tetragonal Cu₂BaS₂ (I4₁/amd, #141), (107) face, from the bulk band edges; ML-DFT-r2SCAN; E_vac − E_CBM 2.69 eV
rhombohedral AgRbF₆ (R3̄, #148), (112̄0) face, from the bulk band edges; ML-DFT-r2SCAN; E_vac − E_CBM 7.26 eV
orthorhombic TaCuRb₂Se₄ (Fddd, #70), (112) face, from the bulk band edges; ML-DFT-r2SCAN; E_vac − E_CBM 2.27 eV
orthorhombic Cu₃Ca₂O₅ (Immm, #71), (001) face, from the bulk band edges; ML-DFT-HSE06; E_vac − E_CBM 2.63 eV